Sr3LaY3 (P2_13) by ML-r2SCAN+rVV10 → shear sound velocity 1.8 km s⁻¹
CuNbO3F (P-1), at T = 300 K by ML-r2SCAN → off-diagonal contribution to lattice thermal conductivity in percent 5
a-Si92H8 (density 2.281 g/cm³) by ML-r2SCAN with HSE06's shift (remark: a learned potential made the glass; this method failed a lab check) → real part of the refractive index at 633 nm 4.1
CoAl6In2 (P212121) by ML-r2SCAN → incompressibility K 76 GPa
Ti2AlV2CrO12 (P21) by ML-r2SCAN+U and HSE06 → magnitude of dh 2.6 pC/N
SrCaSc2O5 (P21) by ML-r2SCAN + spin-orbit coupling → SOC-induced conduction-band spin splitting 0 meV
LiCa2Pd6 (Fm-3m) by ML-r2SCAN → optical reflectivity R at 450 nm 48 %
Sr3ZrSn2Rh18 (P4/mmm) by ML-r2SCAN → imaginary dielectric function ε2 (interband only) at 5 eV 6.4
NbMnAs (Pnma) by ML-r2SCAN → CIE L* 78
Cd4B6O12S (I-43m), at T = 300 K by ML-r2SCAN → κph 9 W/(m K)
PaTe (Fm-3m) by ML-r2SCAN+U → elastic anisotropy index Aᵁ 5
MgSn4I8 (R3m) by ML-r2SCAN+rVV10 → predicted SOC-corrected band gap 1.6 eV